Estimated by a model fitted to DFT

estimated HSE06 run on monoclinic HfO₂ (P2₁/c), B_Hf–La_Hf complex finished: binding energy (positive if they attract) (B_Hf(0) + La_Hf(-1) → B_Hf–La_Hf(-1)) = 1.27 eV